Surrogate-model predictions

At the estimated r²SCAN+rVV10 level, MoSi2(001) (I4/mmm) on NbP(101) (I4_1md) shows a work of separation of 3.05 J m⁻². According to estimated r²SCAN+rVV10, Ccce AuSn4(010) on Cmce P(010) (remark: this method failed a lab check: work of separation) has a work of separation of 0.41 J m⁻². According to estimated r²SCAN+rVV10, Fm-3m BaTe(100) on Pmmn CrSBr(001) has a work of separation of 0.27 J m⁻². According to estimated r²SCAN+rVV10, MgTe2(110) (Pa-3) on Rb2PtCl6(110) (Fm-3m) has a work of separation of 0.28 J m⁻². According to estimated r²SCAN+rVV10, Mo2N(101) (I4_1/amd) on TaO2(100) (P4_2/mnm) has a work of separation of 2.52 J m⁻². According to estimated r²SCAN+rVV10, Tl(0001)/brookite-type TiO2(110) (remark: this method failed a lab check: a work of adhesion's change between two substrates) has a work of separation of 0.64 J m⁻². According to estimated r²SCAN+rVV10, CuAu(101) (P4/mmm) on Li2ZrF6(10-10) (P-31m) (remark: this method failed a lab check: work of separation) has a work of separation of 0.35 J m⁻². According to estimated r²SCAN+rVV10, TaN(11-20) (P-62m) on CoSi(100) (P2_13) has a work of separation of 2.08 J m⁻².